## Co2HgInN (P4/mmm)
ML-DFT-HSE06 results
estimated E$_{gap}$: 0.00 eV

## C$_{16}$H$_{11}$ClOSe (P$\bar{1}$)
ML-HSE06+D3 results
estimated E$_{gap}$: 3.24 eV

## Bi$_{2}$InNb$_{5}$O$_{17}$ (Cmce)
ML-DFT-HSE06 results
estimated E$_{gap}$: 3.50 eV

## BiFe$_{2}$GaO$_{5}$ (Cmcm)
ML-HSE06+D3 results
estimated E$_{gap}$: 1.67 eV

## Ca2Y2O5 (Pbam)
ML-GW (G0W0@r2SCAN) results
estimated E$_{gap}$: 5.78 eV

## FO$_{7}$SbSiZr$_{2}$ (P2$_{1}$)
ML-DFT-HSE06 results
estimated E$_{gap}$: 4.82 eV

## Cs2SeS (Imm2)
ML-G0W0 with spin-orbit coupling results
estimated E$_{gap}$: 3.58 eV

## strontium zinc oxysulfide (P6$_{3}$mc)
ML-DFT-HSE06 results
estimated E$_{gap}$: 3.82 eV

## NiO$_{6}$Ra$_{2}$Th (Fm$\bar{3}$m)
ML-DFT-HSE06 results
estimated E$_{gap}$: 2.54 eV

## ordered Sr$_{0.5}$Ca$_{0.5}$In$_{2}$As$_{2}$ (P$\bar{3}$m1)
ML-G0W0 with spin-orbit coupling results
estimated E$_{gap}$: 0.47 eV

## Hg$_{9}$O$_{6}$PtS$_{18}$V$_{2}$ (C2/m)
ML-DFT-HSE06 results
estimated E$_{gap}$: 1.89 eV

## F$_{6}$MgO$_{6}$S$_{2}$Se$_{2}$ (Cc)
ML-GW (G0W0@r2SCAN) results
estimated E$_{gap}$: 7.84 eV

## Ba$_{2}$NbO$_{6}$Sc (Fm$\bar{3}$m)
ML-DFT-HSE06 results
estimated E$_{gap}$: 4.21 eV

## KRb3Tl2In2Cl12 (P-31m)
ML-DFT-HSE06 results
estimated E$_{gap}$: 4.00 eV

## LiCaO9 (P4/mmm)
ML-DD-r2SCANH results
estimated E$_{gap}$: 1.96 eV

## Br$_{2}$H$_{8}$N$_{4}$NiO$_{12}$ (Pnnm)
ML-DFT-HSE06 results
estimated E$_{gap}$: 4.47 eV